Pnma Sb2S3(100) on Pm-3m BaSnO3(110) was studied in ML-r2SCAN+rVV10 with HSE06 band edges, where its conduction band lineup (Sb₂S₃ measured from BaSnO₃) equals 1.2 eV.
Within ML-r2SCAN+rVV10 with HSE06 band edges, Pnnm RuP2(010) on P3121 AlAsO4(01-12) is found to have a conduction band lineup (RuP₂ measured from AlAsO₄) of -1.8 eV.